According to ML-r²SCAN, Ti<sub>12</sub>Fe<sub>12</sub>N<sub>5</sub> in #216 has a shear modulus of 115 GPa. According to ML-r²SCAN, Ba and Mg on each other's sites in BaMgSi in Pnma (charge: 0) has an energy to exchange two nearby atoms of 1.92 eV. At the ML-r²SCAN+rVV10 with HSE06 band edges level, the orthorhombic TaVO<sub>5</sub>(100)/cubic GeTe(110) heterojunction shows a valence offset (film less substrate) of -3.78 eV. According to ML-r²SCAN+rVV10, amorphous Co82Sn18 oxide (remark: a learned potential made the glass) has a density of 5.94 g/cm³. At the ML-r²SCAN level, the (0001) surface of Fe4Cu5Al10 in R-3m shows a work function of 4.37 eV. At the ML-r²SCAN level, La<sub>12</sub>Si<sub>3</sub>In<sub>4</sub>Se<sub>28</sub> in #1 shows an energy of formation of -1.70 eV/atom. At the ML-r²SCAN level, CaCu2Ga2C in P4/mmm shows a plasma frequency of 4.94 eV. According to ML-r²SCAN+rVV10, cubic ZnSe(110) deposited on orthorhombic ZnSiN<sub>2</sub>(100), lattice match 2 (remark: this method failed a lab check) has a work of separation of 0.88 J/m².